Provenance: each value below was estimated by a machine-learned model emulating the named method, and none was calculated or measured. Some random noise has been added.

In this work, the segregation energy for substitutional S on the Si site at the plane of contact between RuO2 and Si(110) (remark: an idealized interface) at the surrogate r2SCAN level is -2.35 eV.
With surrogate r2SCAN, the solute segregation energy (energy with the dopant at its preferred interface site less that with it in the semiconductor) for Sn at a site normally held by Si at an interface site in the TiB/Si(001) stack (remark: an idealized interface) is -0.18 eV.
Surrogate r2SCAN | B at a site normally held by Si sitting between the LaZn (relaxed from COD 9008827) film and the Si(001) surface (remark: an idealized interface) | segregation energy per atom (most stable interface position minus a position inside the semiconductor) | -0.8 eV
Question: For Sn occupying one Si site at the Si(001) face beneath a layer of YGa2 (relaxed from COD 1523117) (remark: an idealized interface), what is the segregation energy (energy change on moving the dopant from inside the semiconductor to its most stable interface site) in surrogate r2SCAN? Answer: -0.63 eV.
The surrogate r2SCAN result for the segregation energy of CaAg (relaxed from COD 1509163) on Ge(001) with one Bi atom in place of a host Ge atom at the interface (remark: an idealized interface) is -1.6 eV.
For the minimum segregation energy (interface minus semiconductor interior, at the most favourable site) for a single O interstitial at the interface of Si(111) with an overlayer of WB2 (remark: an idealized interface), the surrogate r2SCAN value is about -1.0 eV.
System: an interstitial N atom at the buried interface of PdGe-covered Si(001) (remark: an idealized interface); functional: surrogate r2SCAN; segregation energy (energy change on moving the dopant from inside the semiconductor to its most stable interface site): -1.31 eV.
This section concerns a single H interstitial at the Si(111) face beneath a layer of HfIr3 (remark: an idealized interface), whose segregation energy (final minus initial energy as the dopant leaves the semiconductor interior for the best interface site) in surrogate r2SCAN is -0.9 eV.
Estimated dopant segregation energy (best interface site relative to the semiconductor interior, negative if the interface is preferred) for As at a site normally held by Si at the plane of contact between Sb and Si(110) (remark: an idealized interface) (surrogate r2SCAN): -0.7 eV.
The segregation energy (negative when the best interface site is more stable than a site inside the semiconductor) that surrogate r2SCAN assigns to one Cl atom in an interstitial position at the interface of HfGe2 (C49) on Si(110) (remark: an idealized interface) is about -3.0 eV.
With exchange and correlation described by surrogate r2SCAN, the segregation energy (best interface site versus semiconductor bulk, negative values favour pile-up) for one B atom in place of a host Si atom at the buried interface of VGe2-covered SiGe(001) (remark: an idealized interface) is 0.4 eV.
Result for one W atom in an interstitial position at the plane of contact between amorphous B0.9Hf0.1O1.55 and Si(001) (remark: an idealized interface; a learned potential made the glass), surrogate r2SCAN level, segregation energy per dopant atom: about -0.2 eV.
Turning to Bi at a site normally held by Ge at the plane of contact between Ni3Si (Cu3Au type) and Ge(001) (remark: an idealized interface), the surrogate r2SCAN best-site segregation energy (interface minus semiconductor interior) amounts to -1.6 eV.
Surrogate r2SCAN predicts the dopant segregation energy for a single Au interstitial at the interface between amorphous Lu0.8Nb0.2O1.7 and Ge(001) (remark: an idealized interface; a learned potential made the glass) to be -1.35 eV.
The surrogate r2SCAN segregation energy per atom (most stable interface position minus a position inside the semiconductor) for one B atom in place of a host Si atom at the plane of contact between Ti2Cu3 and Si(001) (remark: an idealized interface) is -1.8 eV.
The surrogate r2SCAN prediction for the interfacial dopant segregation energy of interstitial O at the interface of Zn on Si(110) (remark: an idealized interface) is -0.6 eV.
